Estimates for ideal, clean interfaces

LaSb(100) [Fm-3m] on a CdTe(100) [F-43m] substrate
functional: ML-estimated r²SCAN+rVV10
remark: this method failed a lab check: work of separation
interface separation energy: 0.86 J/m^2

Nb3Si2(110) [P4/mbm] on an InSiTe3(0001) [P-31m] substrate
functional: ML-estimated r²SCAN+rVV10
remark: this method failed a lab check: work of separation
interface separation energy: 1.66 J/m^2